Machine-learning estimates, not calculations

At the ML-HSE06 level, the Ba_Ga-Sb_Ga complex in zinc-blende GaAs shows a charge-conserving binding energy for Ba_Ga(-1) + Sb_Ga(+2) → Ba_Ga–Sb_Ga(+1) of 0.55 eV. According to ML-HSE06, Be on Zr's site next to Si on Zr's site in HfZrO4 [Pc] (an ordered alloy) (remark: shallow levels aren't counted) has a +2/+1 ionization level above the VBM of 0.6 eV. According to surrogate HSE06, the Ge_Ga-P_O pair in β-Ga2O3 has a defect-pair binding energy for Ge_Ga(+1) + P_O(+1) → Ge_Ga–P_O(+2) of -0.27 eV. At the surrogate HSE06 level, the B_Hf-Ca_Hf complex in baddeleyite-type HfO2 (remark: shallow levels aren't counted) shows a transition level above valence band (+1/0) of 0.7 eV.